Approximate values: calculated results with some random noise added.

If approximate r2SCAN meta-GGA is used for Li in an interfacial interstitial site of the Si-on-Si0.75Ge0.25(001) heterostructure (0.83×10¹⁴ cm⁻²) (remark: the alloy is an ordered stand-in), the resulting interface segregation energy with respect to a bulk-like site in Si0.75Ge0.25 is about 0.01 eV.
With exchange and correlation described by approximate HSE06 hybrid DFT, the band offset shift (InAs − GaSb) for bismuth substituted for antimony at the interface of InAs grown on GaSb(001) (1.33×10¹⁴ cm⁻²) is 0.0 eV.
System: diffusion of Ni-site Mo via Ni vacancies in fcc nickel; functional: approximate r2SCAN meta-GGA; E_f^vac: 2.06 eV.
Q: What is the approximate r2SCAN meta-GGA pair binding energy (V_Al′′′ + V_N^{•} -> (V_Al-V_N)′′, isolated defects minus complex) for an aluminum–nitrogen divacancy in wurtzite aluminium nitride (remark: v_Al can rearrange into a lower defect)? A: about 3.2 eV.
The entry for Tl in place of Ge or Si at the interface of Ge on Si0.25Ge0.75(001) (1.59×10¹⁴ per cm²) (remark: the alloy is an ordered stand-in) records the approximate HSE06 hybrid DFT energy to move the impurity from the Si0.25Ge0.75 interior to the germanium interior as about -0.05 eV.
Property: conduction band lineup (ZrSSe measured from MoSi2N4); system: a ZrSSe/MoSi2N4 heterobilayer; approximate r2SCAN+rVV10 with HSE06 band edges value: -1.46 eV.
At the approximate r2SCAN meta-GGA level, the impurity energy in bulk germanium relative to bulk silicon for C substituting for Ge or Si at the Ge/Si(111) heterointerface (1.95×10¹⁴ cm⁻²) is 0.3 eV.
We consider a defect pair of a Mg atom occupying an In lattice site and an O vacancy in bixbyite diindium trioxide, for which the approximate PBE0 (+2/+1) charge transition level above the VBM is about 0.57 eV.
The predicted pair binding energy (Ge_Si^{×} + Si_C^{•} -> (Ge_Si-Si_C)^{•}, isolated defects minus complex) for a defect pair of a Ge atom occupying a Si lattice site and a Si-on-C antisite defect in 4H-carborundum (remark: Ge_Si–Si_C(+1) can rearrange into a lower defect), using approximate r2SCAN meta-GGA, is about 0.31 eV.
In this work, the GB segregation energy E_seg per defect for a (21-30) grain boundary in Ru with N in hole 1 at the approximate r2SCAN (VASP, on a learned potential's structure, cutoff ev: 450, mesh ang: 32, semicore: True) level is -1.7 eV.
The entry for a defect pair of a La atom occupying a Hf lattice site and a Ti atom occupying a Hf lattice site in hafnium zirconate (Pc, No. 7, ordered alloy) records the approximate HSE06 hybrid DFT pair binding energy (neutral pair from neutral constituents, isolated defects minus complex) as about 0.18 eV.
The predicted dopant segregation energy (interface minus Ge bulk) for Tl substituting for Ge or Si at the Ge/Si(110) heterointerface (0.8×10¹⁴ cm⁻²), using approximate r2SCAN meta-GGA, is 0.1 eV.
Note on migration of the Zr interstitial in wurtzite aluminium nitride (doubly positive): migration barrier ΔEm in all three dimensions (upper limit) with approximate r2SCAN meta-GGA is about 2.4 eV.
System: P in place of As at the interface of Al0.25Ga0.75As on GaAs(001) (1.56×10¹⁴ per cm²); functional: approximate r2SCAN meta-GGA; partition energy in Al0.25Ga0.75As relative to GaAs: about 0.0 eV.
